Surrogate-model predictions

## 4H-carborundum, pair made of carbon-site molybdenum and silicon-site tin
surrogate HSE06 results
binding energy (positive if they attract) (Mo_C(-1) + Sn_Si(0) → Mo_C–Sn_Si(-1)): 0.22 eV

## aluminium nitride, pair made of aluminum-site manganese and aluminum-site antimony
ML-HSE06 results
binding energy (positive if they attract) (Mn_Al(-1) + Sb_Al(+2) → Mn_Al–Sb_Al(+1)): 1.18 eV

## sapphire (aluminium oxide), pair made of aluminum-site barium and interstitial potassium
surrogate HSE06 results
binding energy (positive if they attract) (Ba_Al(0) + K_i(+1) → Ba_Al–K_i(+1)): 0.53 eV

## monoclinic hafnium dioxide, pair made of hafnium-site zirconium and interstitial hydrogen
estimated HSE06 results
binding energy (positive if they attract) (between neutral defects): 0.21 eV

## c-indium sesquioxide, pair made of oxygen-site fluorine and interstitial nitrogen
ML-predicted HSE06 results
remark: shallow levels aren't counted
transition level below conduction band (+2/0): 1.07 eV

## monoclinic gallia, pair made of interstitial manganese and an oxygen interstitial
ML-estimated HSE06 results
remark: shallow levels aren't counted
transition level above valence band (+3/+2): 1.23 eV

## diamond cubic Si (space group Fd-3m), Bi on Si's site next to Cl on Si's site
ML-predicted HSE06 results
remark: shallow levels aren't counted
transition level below conduction band (+1/0): 0.41 eV

## monoclinic zirconium oxide (space group P2$_1$/c), pair made of zirconium-site yttrium and interstitial lithium
ML-predicted HSE06 results
binding energy (positive if they attract) (Y_Zr(-1) + Li_i(0) → Y_Zr–Li_i(-1)): 0.16 eV

## germanium oxide (space group P3$_1$21), diffusion of interstitial aluminum, α-quartz, singly negative
ML-predicted r2SCAN results
migration barrier: 1.94 eV

## carbon (space group Fd$\bar{3}$m), diffusion of interstitial cobalt, diamond-cubic, doubly positive
ML-estimated r2SCAN results
migration barrier: 1.29 eV

## low quartz (silicon dioxide), pair made of silicon-site germanium and oxygen on the silicon site
estimated HSE06 results
remark: shallow levels aren't counted
transition level above valence band (+2/+1): 0.5 eV

## gallium(III) nitride, pair made of interstitial beryllium and interstitial lithium
surrogate HSE06 results
remark: shallow levels aren't counted
transition level above valence band (+3/+1): 2.88 eV

## gallium(III) arsenide, pair made of gallium-site boron and gallium-site niobium
ML-predicted HSE06 results
binding energy (positive if they attract) (B_Ga(0) + Nb_Ga(+2) → B_Ga–Nb_Ga(+2)): -0.05 eV